film of tetragonal Ta2Ni (101) on rhombohedral CuAlO2 (01-12) by ML-r2SCAN+rVV10 (remark: this method failed a lab check) => ideal work of separation (W_sep) 2.23 J m⁻²
Fm-3m NaBr(100) on Im-3m K(110) by ML-r2SCAN+rVV10 (remark: this method failed a lab check) => ideal work of separation (W_sep) 0.24 J m⁻²
P-6m2 WN(0001) on F-43m BeS(110) by ML-r2SCAN+rVV10 (remark: this method failed a lab check) => ideal work of separation (W_sep) 2.21 J m⁻²
film of bcc Na (100) on cubic NaF (100) by ML-r2SCAN+rVV10 (remark: this method failed a lab check) => ideal work of separation (W_sep) 0.17 J m⁻²
film of hexagonal NbB2 (0001) on 1T-PdTe2 (0001) by ML-r2SCAN+rVV10 (remark: this method failed a lab check) => ideal work of separation (W_sep) 2.85 J m⁻²
film of cubic BaTe (100) on orthorhombic SrSnO3 (001) by ML-r2SCAN+rVV10 (remark: this method failed a lab check) => ideal work of separation (W_sep) 0.82 J m⁻²
P63/mmc Mg(0001) on P42/mnm TaO2(110) by ML-r2SCAN+rVV10 (remark: this method failed a lab check) => ideal work of separation (W_sep) 1.20 J m⁻²
film of orthorhombic Sr3Sn2O7 (100) on tetragonal Nb5Se4 (100) by ML-r2SCAN+rVV10 (remark: this method failed a lab check) => ideal work of separation (W_sep) 0.49 J m⁻²
film of hexagonal WN (10-10) on tetragonal ZrS (001) by ML-r2SCAN+rVV10 (remark: this method failed a lab check) => ideal work of separation (W_sep) 1.09 J m⁻²
film of rhombohedral SrSn2As2 (0001) on β-Mo2N (001) by ML-r2SCAN+rVV10 (remark: this method failed a lab check) => ideal work of separation (W_sep) 1.38 J m⁻²
P4/nmm LaSF(001) on P-43m Cu3NbS4(110) by ML-r2SCAN+rVV10 (remark: this method failed a lab check) => ideal work of separation (W_sep) 0.69 J m⁻²
film of cubic KMgF3 (100) on half-Heusler ZrCoBi (110) by ML-r2SCAN+rVV10 (remark: this method failed a lab check) => ideal work of separation (W_sep) 0.66 J m⁻²